Estimated by a model fitted to DFT

Task: estimate the ML-HSE06 result for Lu replacing a Hf atom paired with a vacancy on the Hf site in monoclinic HfO2 (space group P21/c) (remark: shallow levels aren't counted).
Answer: location of ε(-1/-3) above the valence band edge 2.18 eV